## Ir₃La₂Zn [#25]
ML-r2SCAN results
lowest plasma frequency: 2.6 eV